Machine-learning estimates, not calculations

With ML-estimated HSE06, we obtain for a complex of substitutional Mo on the Hf site and C occupying one Hf site at nearest-neighbour separation in baddeleyite-type HfO2 a stabilization energy of the pair in C_Hf(+1) + Mo_Hf(+2) → C_Hf–Mo_Hf(+3) of 0.49 eV.

With ML-HSE06, we obtain for an O atom at an interstitial site beside Ge on the Zr site in Hf0.5Zr0.5O2 in hafnia's polar orthorhombic form, with Hf and Zr in alternate (001) planes a binding energy (positive if they attract) (Ge_Zr(0) + O_i(-2) → Ge_Zr–O_i(-2)) of 0.5 eV.

Calculations on the Re_Ga-Ga_i complex in monoclinic Ga2O3 with ML-estimated HSE06 yield a binding energy (positive if they attract) (Re_Ga(+2) + Ga_i(+3) → Re_Ga–Ga_i(+5)) of -1.67 eV.

Calculations on Sn substituting for Al next to a vacancy on the O site in α-Al2O3 with ML-HSE06 yield a fixed-charge binding energy (q = -2) of 2.45 eV.

With ML-HSE06, we obtain for a complex of F on the O site and a C interstitial in bixbyite In2O3 (remark: shallow levels aren't counted) an energy of the +3/+1 transition above the valence band top of 1.98 eV.

With ML-estimated HSE06, we obtain for a nearest-neighbor pair of N replacing a C atom and a Bi_C substitution in C (space group Fd-3m) (remark: shallow levels aren't counted) a location of ε(+2/+1) above the valence band edge of 1.7 eV.

Calculations on Si_N bound to a nearest-neighbour N vacancy in rock-salt ZrN with estimated r2SCAN yield a kinetic barrier to long-range diffusion of 4.18 eV.

With ML-estimated HSE06, we obtain for the F_Si-Cu_i complex in 3C-SiC (space group F-43m) a charge-conserving binding energy for F_Si(-1) + Cu_i(+1) → F_Si–Cu_i(0) of 2.5 eV.

With ML-estimated HSE06, we obtain for Mg on the In site next to an extra, interstitial F atom in cubic InP (space group F-43m) a binding energy of the -2 complex of -0.13 eV.

Calculations on the Sn_Si-Sn_Si complex in low quartz (SiO2) with estimated HSE06 (remark: shallow levels aren't counted) yield a thermodynamic +1/0 level above the valence band of 0.06 eV.

With ML-estimated HSE06, we obtain for a single Cu interstitial in the first coordination shell of a single Re atom replacing Al in rhombohedral LaAlO3 (space group R-3c) (remark: shallow levels aren't counted) a distance of the +3/+2 level below the conduction band of 2.46 eV.

Calculations on a nearest-neighbor pair of a K interstitial and P at a Si site in c-Si with ML-HSE06 yield a binding energy (positive if they attract) (P_Si(+1) + K_i(+1) + 2 e⁻ → P_Si–K_i(0)) of 0.08 eV.